OFe4C3 (Cmcm) was studied in ML-DFT-r2SCAN, where its highest magnetic moment on any atom equals 2.6 Bohr magnetons.
Within ML-DFT-r2SCAN, La3VS6 (P-1) is found to have a highest magnetic moment on any atom of 1.7 Bohr magnetons.
Within ML-r²SCAN+U, Cs17Fe5O16 (Cm, No. 8) is found to have a highest magnetic moment on any atom of 3.7 Bohr magnetons.
Within ML-DFT-HSE06, K2LiO4V (C2/m, No. 12) is found to have a highest magnetic moment on any atom of 1.0 Bohr magnetons.
Within ML-DFT-r2SCAN, Ir5Ga (P6/mmm) is found to have a highest magnetic moment on any atom of 0.31 Bohr magnetons.
Within ML-r²SCAN+U, Ca24Cr5GaSr36 (P4/mcc, No. 124) is found to have a highest magnetic moment on any atom of 3.5 Bohr magnetons.
Within ML-DFT-r2SCAN, Ni5ZnAl3Ge (Amm2) is found to have a highest magnetic moment on any atom of 0.19 Bohr magnetons.
CaLaMnNbO6 (Pc) was studied in ML-DFT-r2SCAN, where its highest magnetic moment on any atom equals 4 Bohr magnetons.